ML estimates (not first-principles results)

Task: estimate the ML-r2SCAN result for Ni5Pt6As (Immm).
Answer: shear modulus G 73 GPa

Q: What does ML-r²SCAN+U give for rhombohedral YMn(CO3)2 (No. 148)?
A: The electron effective mass is 2.07 m0.